Estimated by a model fitted to DFT

Task: estimate the ML-predicted r²SCAN+rVV10 result for Fm-3m Co(110) on R-3m GeSb2Te4(0001) (remark: this method failed a lab check: work of separation).
Answer: work of separation 1.74 J m⁻²

Task: estimate the ML-predicted r²SCAN+rVV10 result for Fm-3m Pt(100) on Fm-3m RbCl(110) (remark: this method failed a lab check: work of separation).
Answer: work of separation 0.6 J m⁻²

Q: What does ML-predicted r²SCAN+rVV10 give for a CaMg₂As₂(101̄1)/CuInS₂(101) stack?
A: The work of separation is 0.68 J m⁻².

Task: estimate the ML-predicted r²SCAN+rVV10 result for an AgCl(110)/CaIn₂P₂(0001) stack.
Answer: work of separation 1.17 J m⁻²

Q: What does ML-predicted r²SCAN+rVV10 give for a V₃Sb(110)/ScGe(001) stack?
A: The work of separation is 3.58 J m⁻².

Q: What does ML-predicted r²SCAN+rVV10 give for a ScRh₃(111)/LiPd(101̄1) stack?
A: The work of separation is 3 J m⁻².

Task: estimate the ML-predicted r²SCAN+rVV10 result for I41/amd HfSiO4(100) on F-43m BP(110).
Answer: work of separation 0.61 J m⁻²

Task: estimate the ML-predicted r²SCAN+rVV10 result for In(101) on W2B(101) (CuAl2 structure) (remark: this method has passed no lab check, and failed one on pairs that react).
Answer: work of separation 2.84 J m⁻²